Surrogate-model predictions

a K(110)/Ta2C(0001) stack was studied in surrogate r2SCAN+rVV10 (remark: this method has passed no lab check, and failed one on pairs that react), where its ideal work of separation equals 1.01 J m-2. Within surrogate r2SCAN+rVV10, Pmmn Ag3Sn(021) on Pm-3m TiTc(110) is found to have an ideal work of separation of 2.95 J m-2. Within surrogate r2SCAN+rVV10, the monoclinic Hf2Te(001)/trigonal Ta2C(01-11) interface is found to have an ideal work of separation of 1.96 J m-2. Within surrogate r2SCAN+rVV10, the hexagonal NbSi2(10-10)/tetragonal InBi(001) interface is found to have an ideal work of separation of 1.2 J m-2. the trigonal La2O2S(0001)/orthorhombic Ag2BaSnS4(100) interface was studied in surrogate r2SCAN+rVV10, where its ideal work of separation equals 0.52 J m-2. Within surrogate r2SCAN+rVV10, a CuAu(101)/YAlO3(001) stack (remark: this method failed a lab check: a work of adhesion's change between two substrates) is found to have an ideal work of separation of 1.23 J m-2. the orthorhombic Bi2TeO6(010)/cubic KMgF3(100) interface was studied in surrogate r2SCAN+rVV10, where its ideal work of separation equals 1.07 J m-2. Within surrogate r2SCAN+rVV10, the loellingite FeAs2(001)/orthorhombic RuSb2(010) interface is found to have an ideal work of separation of 2.06 J m-2. the TaN(10-10) (P-62m)/tetragonal Pt2Si(100) interface was studied in surrogate r2SCAN+rVV10, where its ideal work of separation equals 3.32 J m-2. Within surrogate r2SCAN+rVV10, the tetragonal WSi2(001)/tetragonal Ba4As2O(001) interface (remark: this method failed a lab check: work of separation) is found to have an ideal work of separation of 1.19 J m-2. Within surrogate r2SCAN+rVV10, the TaN(11-20) (P-6m2)/hexagonal TlInS2(0001) interface (remark: this method failed a lab check: work of separation) is found to have an ideal work of separation of 0.97 J m-2. Within surrogate r2SCAN+rVV10, the NaCl-type GdSb(100)/hexagonal Mg(10-10) interface is found to have an ideal work of separation of 1.33 J m-2. Within surrogate r2SCAN+rVV10, the CsCl-type HoRh(100)/trigonal CaSb2O6(11-20) interface (remark: this method failed a lab check: work of separation) is found to have an ideal work of separation of 4.08 J m-2. the cubic SrMg(110)/tetragonal CuInSe2(110) interface was studied in surrogate r2SCAN+rVV10 (remark: this method failed a lab check: work of separation), where its ideal work of separation equals 1.65 J m-2. Within surrogate r2SCAN+rVV10, Cmcm BaPd(010) on Pmmn TaNi3(010) is found to have an ideal work of separation of 2.42 J m-2. the β-Co(100)/cubic KHgF3(100) interface was studied in surrogate r2SCAN+rVV10 (remark: this method failed a lab check: work of separation), where its ideal work of separation equals 2.4 J m-2.